Compound	Symmetry	Functional	Result
I in the Ag matrix (T = 800 K)	-	ML-r2SCAN meta-GGA	grain-boundary segregation free energy ΔG_seg -0.6 eV
EuF10Rb2Yb3	No. 99	ML-r2SCAN meta-GGA	enthalpy of formation -3.7 eV/atom